Properties predicted by machine learning for materials that may not exist.

1. MnCoSnPt (110) surface in Ama2: ML-r2SCAN surface energy 1.22 J/m2
2. Ag3InTiTe4 in P-43m: ML-r2SCAN+rVV10 hole mass 0.83 m_e
3. Li6ZnGa8Pt in I4/mmm, (111) surface: ML-r2SCAN+rVV10 surface energy 0.92 J/m2
4. Zn5In2S8 in I-4m2, bromine-on-sulfur substitution, growth conditions most conducive to defect formation: ML-r2SCAN+rVV10 with HSE06 band edges (remark: further charges may be stable) formation energy with Fermi level in mid gap 0.28 eV
5. amorphous Si43P35Al22 oxynitride with 36% N: ML-r2SCAN with HSE06's shift (remark: a learned potential made the glass; this method failed a lab check) predicted Tauc gap 5.59 eV
6. DyPd2P2 in I4/mmm: ML-r2SCAN mean linear thermal expansion at 300 K 13.9 ppm/K
7. a-Nd0.6Sc0.4O1.5 on Ge: ML-r2SCAN with hybrid band edges (remark: a learned potential made the glass; this method failed a lab check; 4f levels left out) electron barrier 2.67 eV
8. crystalline IrNi on amorphous ZrO2: ML-r2SCAN (remark: a learned potential made the glass; this method failed a lab check) effective work function 4.80 eV
9. In0.1875Ga0.8125Sb/In0.0625Al0.625Ga0.3125As on InP(001): ML-HSE06 + spin-orbit coupling (remark: this method failed a lab check) hole barrier from the first layer into the second 1.13 eV
10. single-layer Bi2Se3/TaC(100): ML-r2SCAN+rVV10 unrelaxed work of separation 0.73 J/m²
11. amorphous Hf56Si28Zr11Mo5 oxide: ML-r2SCAN+rVV10 (remark: a learned potential made the glass) formation energy -3.40 eV/atom
12. LaZr2N4 in P21: ML-r2SCAN predicted band gap 0.25 eV